{"compound": "Hf2Ga3 on Ge(001)", "method": "ML-r2SCAN with HSE06 band edges", "remark": "this method failed a lab check", "n-type Schottky barrier [eV]": 0.48}
{"compound": "SiGe (100) with an ErBi overlayer", "method": "ML-r2SCAN with HSE06 band edges", "remark": "this method failed a lab check; 4f levels left out", "n-type Schottky barrier [eV]": 0.42}